crystal & space group & theory & effective mass of a hole (m*$_{h}$) [m_e] \\
\hline
TlCrUO6(OH)·H2O & P21/c & ML-r2SCAN meta-GGA & 8.6 \\
Y6OsI10 & P-1, No. 2 & ML-r2SCAN+rVV10 & 2.07 \\